Machine-learning estimates, not calculations

crystal, space group, case, functional, result
CoSi2, Fm-3m, "vacancy-mediated Br_Co (V_Co partner), fluorite-type", ML-predicted r2SCAN, migration enthalpy 2.97 eV
TiO2, P42/mnm, "F on O moving with a neighbouring V_O, q = +3, rutile", surrogate r2SCAN, migration barrier 0.94 eV
bixbyite Sc2O3, -, Fe_i^+2, surrogate HSE06, hopping barrier for long-range diffusion 1.42 eV
BN, -, "diffusing Cr interstitials, q = +1, zinc-blende", ML-predicted HSE06, long-range migration barrier 1.44 eV
Y3Al5O12, Ia-3d, "Ga migration by the interstitial mechanism, garnet, charge +3", estimated r2SCAN, long-range migration barrier 0.9 eV
AlAs, F-43m, "interstitial B diffusion, zinc-blende, charge +3", ML-r2SCAN, migration enthalpy 0.79 eV
SnO, P4/nmm, "+4 state of the Ti interstitial, tetragonal", ML-r2SCAN, migration barrier 1.08 eV
fluorite CaF2, -, mobile interstitial Nb in charge state +3, estimated HSE06, migration enthalpy 2.1 eV
In2O3, Ia-3, "Cl migration by the vacancy mechanism, bixbyite, on O's site, paired with a vacancy of O, charge +1", ML-predicted r2SCAN, diffusion barrier 2.62 eV
SiC, F-43m, "Ni hopping via vacancies, 3C, on Si's site, paired with a vacancy of Si, charge -2", ML-predicted HSE06, diffusion barrier 3.84 eV
BAs, -, "Ba in interstitial configuration with charge +2, zinc-blende", ML-estimated r2SCAN, hopping barrier for long-range diffusion 1.63 eV
rock-salt MgO, -, Mn_int carrying total charge 0, ML-predicted r2SCAN, hopping barrier for long-range diffusion 0.26 eV
AlN, P63mc, "migration of interstitial He, wurtzite, charge +2", ML-predicted r2SCAN, energy barrier for diffusion (excluding formation) 1.67 eV
Si2N2O, Cmc21, "interstitial As diffusion, orthorhombic, charge +3", surrogate r2SCAN, migration barrier 0.94 eV
TiSi2, Fddd, "iodine hopping via vacancies, C54, on Si's site, paired with a vacancy of Si", ML-estimated r2SCAN, migration barrier 1.29 eV
C, Fd-3m, "vacancy-mediated gallium diffusion, diamond-cubic, on C's site, paired with a vacancy of C, charge -1", ML-predicted r2SCAN, energy barrier for diffusion (excluding formation) 8.93 eV